Surrogate-model predictions

Fe3C(010) (Pnma)/TiO2(100) (P42/mnm) stack
functional: surrogate r2SCAN+rVV10
remark: this method failed a lab check: work of separation
work of separation: 2.19 J/m²

LaNi2(111) (Fd-3m)/YNi2(111) (Fd-3m) stack
functional: surrogate r2SCAN+rVV10
work of separation: 3.19 J/m²

P42/mnm CoF2(100) on Pnma YScO3(100)
functional: surrogate r2SCAN+rVV10
work of separation: 1.69 J/m²

YRh2(100) (Fd-3m)/Y3TaO7(010) (C2221) stack
functional: surrogate r2SCAN+rVV10
remark: this method failed a lab check: work of separation
work of separation: 2.38 J/m²

NbSe2(0001) (P63/mmc)/HoTe(100) (Fm-3m) stack
functional: surrogate r2SCAN+rVV10
work of separation: 1.14 J/m²

Mo2GaC(0001) (P63/mmc)/Pt2B(0001) (P63/mmc) stack
functional: surrogate r2SCAN+rVV10
work of separation: 5.43 J/m²

CoSn(0001) (P6/mmm)/InSb(110) (F-43m) stack
functional: surrogate r2SCAN+rVV10
remark: this method failed a lab check: work of separation
work of separation: 2.09 J/m²

ZnTiO3(0001) (R-3)/SrGeTeO6(0001) (P312) stack
functional: surrogate r2SCAN+rVV10
work of separation: 1.26 J/m²